Machine-learning estimates, not calculations

| formula | functional | remark | work of separation W$_{sep}$ [J m⁻²] |
|---|---|---|---|
| Fd-3m YIr2(110) on Fm-3m K2S(110) | surrogate r2SCAN+rVV10 | this method failed a lab check: work of separation | 1.33 |
| Te (10$\bar{1}$0) [P3$_{1}$21]/Ca$_{2}$PI (10$\bar{1}$4) [R$\bar{3}$m] stack | surrogate r2SCAN+rVV10 | - | 0.62 |